Surrogate-model predictions

According to ML-estimated hybrid DFT (HSE06), a fluorine–carbon defect pair (F(N)–C(Ga)) in wurtzite GaN (#186) has a binding energy Eb for neutral defects (isolated defects minus complex) of 2.12 eV.

At the ML-predicted hybrid DFT (HSE06) level, a vacancy–palladium defect pair (Vac(Si)–Pd(Si)) in c-Si shows a binding energy Eb for Pd(Si)′ + Vac(Si)′ ⇌ (Pd(Si)–Vac(Si))′′ (isolated defects minus complex) of 3.11 eV.

According to ML-estimated hybrid DFT (HSE06), Fe on In's site next to Ti on In's site in InGaZnO4 (P2/m) (an ordered alloy) has a binding energy Eb for Fe(In)′ + Ti(In)^• ⇌ (Fe(In)–Ti(In))^× (isolated defects minus complex) of 0.46 eV.

At the surrogate hybrid DFT (HSE06) level, a strontium–oxygen defect pair (Sr(Ga)–O(P)) in zincblende GaP shows a binding energy Eb for O(P)^× + Sr(Ga)′ ⇌ (O(P)–Sr(Ga))′ (isolated defects minus complex) of 1.41 eV.

At the ML-hybrid DFT (HSE06) level, Re on Al's site next to Si on Al's site in wurtzite AlN (P63mc) shows a binding energy Eb for Re(Al)′ + Si(Al)^• + e⁻ ⇌ (Re(Al)–Si(Al))′ (isolated defects minus complex) of 1.07 eV.

According to estimated hybrid DFT (HSE06), As on O's site next to a vacancy of Hf in HfO2 (Pca21) has a binding energy Eb for As(O)^••• + Vac(Hf)^× ⇌ (As(O)–Vac(Hf))^••• (isolated defects minus complex) of 7.91 eV.

At the ML-estimated hybrid DFT (HSE06) level, a manganese–zirconium defect pair (Mn(i)–Zr(Ga)) in beta-Ga2O3 shows a binding energy Eb for Zr(Ga)^• + Mn(i)^• ⇌ (Zr(Ga)–Mn(i))^•• (isolated defects minus complex) of -0.39 eV.

According to ML-hybrid DFT (HSE06), Sn on Al's site next to interstitial O in alpha-Al2O3 (R-3c) has a binding energy Eb for Sn(Al)^• + O(i)^• ⇌ (Sn(Al)–O(i))^•• (isolated defects minus complex) of -0.35 eV.

At the surrogate hybrid DFT (HSE06) level, a calcium–silver defect pair (Ca(In)–Ag(Ga)) in CuAu-type InGaAs2 (compositionally ordered alloy) shows a binding energy Eb for Ag(Ga)^× + Ca(In)′ + h⁺ ⇌ (Ag(Ga)–Ca(In))^× (isolated defects minus complex) of 0.16 eV.

According to surrogate hybrid DFT (HSE06), a vacancy–boron defect pair (Vac(Zr)–B(Hf)) in HfZrO4 (#7) (compositionally ordered alloy) has a binding energy Eb for B(Hf)^× + Vac(Zr)^× ⇌ (B(Hf)–Vac(Zr))^× (isolated defects minus complex) of 1.18 eV.

At the estimated hybrid DFT (HSE06) level, a lithium–fluorine defect pair (Li(La)–F(O)) in rhombohedral LaAlO3 shows a binding energy Eb for neutral defects (isolated defects minus complex) of 5.23 eV.

According to estimated hybrid DFT (HSE06), a substitutional zinc impurity at the silicon site neighboring a substitutional vanadium impurity at the silicon site in zincblende SiGe (compositionally ordered alloy) has a binding energy Eb for vanadium(Si)^• + Zn(Si)′ ⇌ (vanadium(Si)–Zn(Si))^× (isolated defects minus complex) of 0.42 eV.

At the ML-hybrid DFT (HSE06) level, an iodine–arsenic defect pair (I(Si)–As(Si)) in 4H-SiC (#186) shows a binding energy Eb for As(Si)^• + I(Si)^•• ⇌ (As(Si)–I(Si))^••• (isolated defects minus complex) of -0.77 eV.

According to ML-predicted hybrid DFT (HSE06), a titanium–nitrogen defect pair (Ti(B)–N(B)) in hexagonal BN has a binding energy Eb for Fermi level at the valence band maximum (isolated defects minus complex) of -0.61 eV.

At the ML-hybrid DFT (HSE06) level, P on O's site next to S on O's site in bixbyite In2O3 (Ia-3) shows a binding energy Eb for P(O)′ + S(O)^× ⇌ (P(O)–S(O))′ (isolated defects minus complex) of 0.21 eV.

At the ML-hybrid DFT (HSE06) level, a hafnium–gallium defect pair (Hf(Ti)–Ga(Sr)) in tetragonal SrTiO3 (#140) shows a binding energy Eb for neutral defects (isolated defects minus complex) of -0.02 eV.

According to surrogate hybrid DFT (HSE06), a selenium–carbon defect pair (Se(O)–C(Si)) in HfSiO4 (#141) has a binding energy Eb for C(Si)′′ + Se(O)^× ⇌ (C(Si)–Se(O))′′ (isolated defects minus complex) of 1.64 eV.

At the ML-predicted hybrid DFT (HSE06) level, a chromium–bromine defect pair (Cr(i)–Br(O)) in quartz-type GeO2 shows a binding energy Eb for Br(O)^× + Cr(i)′ ⇌ (Br(O)–Cr(i))′ (isolated defects minus complex) of 0.89 eV.

According to ML-estimated hybrid DFT (HSE06), Al on Zr's site next to Ta on Zr's site in monoclinic ZrO2 (P21/c) has a binding energy Eb for Al(Zr)′ + Ta(Zr)^× ⇌ (Al(Zr)–Ta(Zr))′ (isolated defects minus complex) of 0.09 eV.

At the ML-hybrid DFT (HSE06) level, As on Ga's site next to interstitial Cl in zinc-blende GaAs (F-43m) shows a binding energy Eb for As(Ga)^• + Cl(i)′ ⇌ (As(Ga)–Cl(i))^× (isolated defects minus complex) of 0.89 eV.

At the surrogate hybrid DFT (HSE06) level, an indium–carbon defect pair (In(Cd)–C(Te)) in zincblende CdTe shows a binding energy Eb for C(Te)′′ + In(Cd)^• ⇌ (C(Te)–In(Cd))′ (isolated defects minus complex) of 0.86 eV.

At the ML-hybrid DFT (HSE06) level, Lu on Si's site next to Ti on Si's site in beta-Si3N4 (P63/m) shows a binding energy Eb for Lu(Si)′ + Ti(Si)′ ⇌ (Lu(Si)–Ti(Si))′′ (isolated defects minus complex) of -0.52 eV.

At the ML-hybrid DFT (HSE06) level, a tellurium–magnesium defect pair (Te(Ge)–Mg(Ge)) in Ge-I shows a binding energy Eb for neutral defects (isolated defects minus complex) of 3.03 eV.